Machine-learning estimates, not calculations

estimated r2SCAN+rVV10 gives a film of Sr(111) on Ta3N5(110) (remark: this method failed its lab check) an ideal work of separation (W_sep) of 1.49 J/m2. estimated r2SCAN+rVV10 predicts that a film of orthorhombic SrNbO3(100) on perovskite YScO3(001) (remark: this method failed a lab check: work of separation) has a separation work of 3.05 J/m2. estimated r2SCAN+rVV10 predicts that a film of Ta(110) on MgCO3(10−14) (remark: this method failed a lab check: a work of adhesion's change between two substrates) has an ideal work of separation (W_sep) of 0.72 J/m2. estimated r2SCAN+rVV10 predicts that a film of cubic ZrRh3(100) on tetragonal Sr4As2O(001) (remark: this method failed a lab check: work of separation) has a separation work of 1.71 J/m2. estimated r2SCAN+rVV10 gives I4/mcm CoSn2(100) on Pm-3m SrMnO3(111) (remark: this method failed a lab check: work of separation) a separation work of 1.48 J/m2. estimated r2SCAN+rVV10 predicts that a film of hexagonal NdGa2(10-11) on α-Pt2Si(101) has a separation work of 2.78 J/m2. estimated r2SCAN+rVV10 predicts that a film of cubic ScSe(100) on hexagonal NiAs(10-10) has a separation work of 1.58 J/m2. estimated r2SCAN+rVV10 predicts that a film of In(101) on RhSi(001) (remark: this method has passed no lab check, and failed one on pairs that react) has an ideal work of separation (W_sep) of 1.73 J/m2. estimated r2SCAN+rVV10 gives a film of hexagonal Hf(10-11) on cubic MgAl2O4(110) (remark: this method failed a lab check: work of separation) a separation work of 2.24 J/m2. estimated r2SCAN+rVV10 gives a film of Sr(001) on Y-terminated YB2(0001) (remark: this method has passed no lab check, and failed one on pairs that react) an ideal work of separation (W_sep) of 1.02 J/m2. estimated r2SCAN+rVV10 predicts that a film of hexagonal TaB2(0001) on monoclinic InNbO4(010) (remark: this method failed a lab check: work of separation) has a separation work of 2.73 J/m2. estimated r2SCAN+rVV10 predicts that a film of hexagonal Ti(10-10) on fluorite-type NiSi2(110) has a separation work of 3.84 J/m2. estimated r2SCAN+rVV10 predicts that a film of cubic TaN(100) on orthorhombic ZrSi(111) has a separation work of 2.59 J/m2. estimated r2SCAN+rVV10 predicts that a film of cubic RbF(100) on cubic FeS2(100) has a separation work of 0.34 J/m2. estimated r2SCAN+rVV10 predicts that Fm-3m Co(110) on I4/mcm Nb5Si3(110) has a separation work of 4.31 J/m2. estimated r2SCAN+rVV10 gives a film of D03 Fe3Si(100) on Ruddlesden-Popper Ca3Ti2O7(100) (remark: this method failed a lab check: work of separation) a separation work of 1.61 J/m2. estimated r2SCAN+rVV10 predicts that a film of tetragonal Nb5Se4(100) on cubic SnTe(100) (remark: this method failed a lab check: work of separation) has a separation work of 0.28 J/m2. estimated r2SCAN+rVV10 gives a film of orthorhombic Y3Ge4(001) on monoclinic Co2Al9(101) a separation work of 2.22 J/m2. estimated r2SCAN+rVV10 gives P4/mbm Nb3Si2(100) on I-43d Cu15Si4(100) a separation work of 3.82 J/m2. estimated r2SCAN+rVV10 predicts that a film of tetragonal Fe2B(101) on cubic TiPtGe(110) (remark: this method failed a lab check: work of separation) has a separation work of 3.8 J/m2. estimated r2SCAN+rVV10 gives a film of rhombohedral CdCN2(11-20) on orthorhombic CaZrO3(001) a separation work of 1.26 J/m2. estimated r2SCAN+rVV10 predicts that a film of hexagonal Dy(10-11) on hexagonal Re(0001) has a separation work of 3.82 J/m2. estimated r2SCAN+rVV10 gives a film of Os(0001) on MoSi2(110) (remark: this method has passed no lab check, and failed one on pairs that react) an ideal work of separation (W_sep) of 4.76 J/m2. estimated r2SCAN+rVV10 gives a film of orthorhombic CaH2(100) on rhombohedral AlF3(01-12) a separation work of 1.28 J/m2. estimated r2SCAN+rVV10 predicts that a film of hexagonal Ru(10-11) on cubic HoTl(110) has a separation work of 3.73 J/m2. estimated r2SCAN+rVV10 predicts that a film of monoclinic ZrS3(001) on cubic SnF3(100) has a separation work of 0.16 J/m2. estimated r2SCAN+rVV10 gives a film of bcc V(100) on stannite Ag2ZnSnS4(001) (remark: this method failed a lab check: work of separation) a separation work of 3.74 J/m2. estimated r2SCAN+rVV10 gives Im-3m Cs(111) on Fd-3m LiGa(111) a separation work of 0.36 J/m2. estimated r2SCAN+rVV10 gives P6/mmm LaZn5(10-10) on F-43m GaAs(110) (remark: this method failed a lab check: work of separation) a separation work of 1.96 J/m2. estimated r2SCAN+rVV10 predicts that a film of cubic NaCl(100) on MoSi2-type OsAl2(001) has a separation work of 0.33 J/m2. estimated r2SCAN+rVV10 gives CuAu(101) on HfO2(100) (polar orthorhombic hafnia structure) (remark: this method failed a lab check: a work of adhesion's change between two substrates) an ideal work of separation (W_sep) of 0.9 J/m2. estimated r2SCAN+rVV10 gives a film of L12 VRh3(100) on hexagonal LaCu2(0001) a separation work of 3.82 J/m2.